Predictions of a model fitted to DFT (not first-principles results):

CaAu2Ga3 [C2/m] was studied in ML-r²SCAN, where its real relative permittivity (n² − k²) at 633 nm equals -12. Within ML-r²SCAN, Sc3ZrZn2 [P4/mmm] is found to have a real relative permittivity (n² − k²) at 633 nm of 0. BaMgZn4 [Immm] was studied in ML-r²SCAN, where its real relative permittivity (n² − k²) at 633 nm equals -10. Sc5Si4NiAu2 [Fm-3m] was studied in ML-r²SCAN, where its real relative permittivity (n² − k²) at 633 nm equals 4.